ML-r²SCAN predicts that an amorphous SiO2–HfO2 dielectric stack incorporating a layer of Tl–Sr–O with cation fractions of 75% Tl and 25% Sr (remark: a learned potential made the glass; this method failed a lab check; the HfO2 is largely crystalline) has a threshold voltage shift ΔV_th of -1.179 V. ML-r²SCAN+rVV10 with HSE06 band edges gives Pm-3m FeNi3(100) on P-4m2 AlGaAs2(112) [zincblende (110)] (remark: this method failed a lab check) an E_c − E_F at the interface of 0.78 eV.